Values estimated by a neural network for materials that may not exist.

Nb in the Mo matrix (T = 750 K) | ML-r²SCAN | free energy of solute segregation to grain boundaries: -0.11 eV
Ga in the Cu matrix (T = 850 K) | ML-r²SCAN | free energy of solute segregation to grain boundaries: -0.22 eV
Pt in the Rh matrix (T = 600 K) | ML-r²SCAN | free energy of solute segregation to grain boundaries: -0.22 eV
H in Ag at 900 K | ML-r²SCAN | free energy of solute segregation to grain boundaries: 0.01 eV
Se in the Ag matrix (T = 850 K) | ML-r²SCAN | free energy of solute segregation to grain boundaries: -0.30 eV
Tc in the Mo matrix (T = 750 K) | ML-r²SCAN | free energy of solute segregation to grain boundaries: -0.35 eV
Be in the Pt matrix (T = 500 K) | ML-r²SCAN | free energy of solute segregation to grain boundaries: -0.41 eV
S in the Al matrix (T = 550 K) | ML-r²SCAN | free energy of solute segregation to grain boundaries: -1.06 eV